Machine-learning estimates, not calculations

Task: estimate the ML-r2SCAN+rVV10 result for a R-3m LiPb(10-11)/I4/m Nb5Se4(110) stack.
Answer: work of interfacial separation 1.09 J m⁻²

Task: estimate the ML-r2SCAN+rVV10 result for a Pbcn divanadium carbide (010)/Pm-3m Ca3BiN(110) stack (remark: this method failed a lab check: work of separation).
Answer: work of interfacial separation 1.55 J m⁻²

Task: estimate the ML-r2SCAN+rVV10 result for a R-3m bismuth(01-15)/C2/m Ni3Sn4(20-1) stack.
Answer: work of interfacial separation 1.21 J m⁻²

Q: What does ML-r2SCAN+rVV10 give for a Pm-3m YbHg(100)/R-3c LaCuO3(01-12) stack?
A: The work of interfacial separation is 6.93 J m⁻².